Estimates, from a fitted model

compound | ML-estimated band gap [eV]
Mg$_{0.7}$Zn$_{0.3}$N$_2$O$_6$ (#4) = 4.50
Cs$_3$Ho$_{0.6}$Bi$_{1.4}$Br$_9$ = 2.77
InP0.6Sb0.4 = 0.60
Mo$_2$SmCs$_3$S$_9$ = 1.90
Zn$_3$Rb$_6$Br$_4$Cl$_8$ = 5.38
SnBaTe$_2$ = 0.88
SnH$_{22}$Cl$_{5.94}$Br$_{0.06}$O$_{10}$ = 5.45
Mg3Ni3Ge2Pd2Se12 = 0.84